Estimated by a model fitted to DFT

Task: estimate the estimated r²SCAN+rVV10 result for ZrC(100) on a TiSb2(101) substrate.
Answer: ideal work of separation (W_sep) 1.78 J m⁻²

Task: estimate the estimated r²SCAN+rVV10 result for TeO3(01-12) on a SrCaGe(001) substrate.
Answer: ideal work of separation (W_sep) 4.24 J m⁻²

Q: What does estimated r²SCAN+rVV10 give for NdS(100) on a ScSb(100) substrate?
A: The ideal work of separation (W_sep) is 1.42 J m⁻².

Task: estimate the estimated r²SCAN+rVV10 result for Ti2O3(0001) on a LaMg3(111) substrate.
Answer: ideal work of separation (W_sep) 1.95 J m⁻²

Task: estimate the estimated r²SCAN+rVV10 result for Be(0001) on Ti2N(111) (anti-rutile structure) (remark: this method has passed no lab check, and failed one on pairs that react).
Answer: separation work 2.92 J m⁻²

Q: What does estimated r²SCAN+rVV10 give for ScAl3(111) on a LuPd(110) substrate?
A: The ideal work of separation (W_sep) is 2.41 J m⁻².

Task: estimate the estimated r²SCAN+rVV10 result for Hf(0001) in contact with CaMoO4(001) (scheelite type) (remark: this method failed a lab check: a work of adhesion's change between two substrates).
Answer: separation work 2.91 J m⁻²

Q: What does estimated r²SCAN+rVV10 give for Pmmn Cu3Ge(100) on Pmc21 AlInN2(110) [wurtzite (10-10)] (remark: this method failed a lab check: work of separation)?
A: The ideal work of separation (W_sep) is 1.73 J m⁻².

Q: What does estimated r²SCAN+rVV10 give for Ta3B2(110) on a Ca2SnO4(010) substrate (remark: this method failed a lab check: work of separation)?
A: The ideal work of separation (W_sep) is 3.71 J m⁻².

Task: estimate the estimated r²SCAN+rVV10 result for Rh(111) on a ZnF2(101) substrate (remark: this method failed a lab check: work of separation).
Answer: ideal work of separation (W_sep) 0.99 J m⁻²

Q: What does estimated r²SCAN+rVV10 give for Bi2Ru2O7(111) on a Na2Se(111) substrate (remark: this method failed a lab check: work of separation)?
A: The ideal work of separation (W_sep) is 0.67 J m⁻².

Task: estimate the estimated r²SCAN+rVV10 result for CdO(100) on an Ag2BaSnSe4(001) substrate.
Answer: ideal work of separation (W_sep) 0.46 J m⁻²

Q: What does estimated r²SCAN+rVV10 give for Hf3Ge(100) on a Cr3C2(001) substrate?
A: The ideal work of separation (W_sep) is 4.43 J m⁻².

Q: What does estimated r²SCAN+rVV10 give for SrNb4O6(001) on a BiOI(001) substrate (remark: this method failed a lab check: work of separation)?
A: The ideal work of separation (W_sep) is 1.04 J m⁻².

Q: What does estimated r²SCAN+rVV10 give for Cr5B3(101) on a CoAsS(010) substrate (remark: this method failed a lab check: work of separation)?
A: The ideal work of separation (W_sep) is 3.09 J m⁻².

Q: What does estimated r²SCAN+rVV10 give for P42/mnm GeO2(101) on Pnma YAlO3(110)?
A: The ideal work of separation (W_sep) is 2.08 J m⁻².

Task: estimate the estimated r²SCAN+rVV10 result for VTc(100) on a K2PtCl4(001) substrate (remark: this method failed a lab check: work of separation).
Answer: ideal work of separation (W_sep) 2.25 J m⁻²

Task: estimate the estimated r²SCAN+rVV10 result for TlInS2(0001) on a Si(111) substrate.
Answer: ideal work of separation (W_sep) 0.79 J m⁻²

Q: What does estimated r²SCAN+rVV10 give for Na2O(111) on a BAs(110) substrate?
A: The ideal work of separation (W_sep) is 0.38 J m⁻².

Q: What does estimated r²SCAN+rVV10 give for rhombohedral LaAlO3(10-14) on a TaRuSb(110) substrate?
A: The ideal work of separation (W_sep) is 1.43 J m⁻².

Q: What does estimated r²SCAN+rVV10 give for Imm2 Cu2GeTe3(010) on R-3m NiCl2(0001) (remark: this method failed a lab check: work of separation)?
A: The ideal work of separation (W_sep) is 0.23 J m⁻².

Task: estimate the estimated r²SCAN+rVV10 result for MnAl(001) on a TlBr(110) substrate (remark: this method failed a lab check: work of separation).
Answer: ideal work of separation (W_sep) 0.87 J m⁻²

Task: estimate the estimated r²SCAN+rVV10 result for La(111) in contact with NbB(111) (CrB type) (remark: this method has passed no lab check, and failed one on pairs that react).
Answer: separation work 2.97 J m⁻²

Q: What does estimated r²SCAN+rVV10 give for P4/mmm FePt(001) on Cmc21 Rb2Se3(010) (remark: this method failed a lab check: work of separation)?
A: The ideal work of separation (W_sep) is 1.86 J m⁻².